Estimated by a model fitted to DFT

- orthorhombic Sr₂Ge(100)/ferroelectric orthorhombic HfO₂(100) interface: estimated r2SCAN+rVV10 work of separation 0.9 J m-2
- bct In(101)/body-centered cubic Nb(110) interface: estimated r2SCAN+rVV10 work of separation 2.7 J m-2
- L12-ordered CuAu₃(110)/tetragonal CuAlSe₂(110) interface: estimated r2SCAN+rVV10 (remark: this method failed a lab check: work of separation) work of separation 1.4 J m-2
- cubic InP(110)/hexagonal K₃As(0001) interface: estimated r2SCAN+rVV10 work of separation 0.5 J m-2